# Neural-network predictions for known or invented materials

Calculations on PdY4PSe2 (P2/m, #10) with ML-r2SCAN meta-GGA yield an A^U of 0.67.
Calculations on I-43m Li3NbO4(110) on Pnma CsPbBr3(010) with ML-r2SCAN+rVV10 yield a shortest nearest-neighbor distance across the interface of 2.40 Å.